{"compound": "RuTa/a-Al2O3 interface", "method": "ML-r2SCAN meta-GGA", "remark": "a learned potential made the glass; this method failed a lab check", "effective work function [eV]": 4.04}
{"compound": "largely disordered Nb3Zr on amorphous Al2O3", "method": "ML-r2SCAN meta-GGA", "remark": "a learned potential made the glass; this method failed a lab check", "effective work function [eV]": 3.75}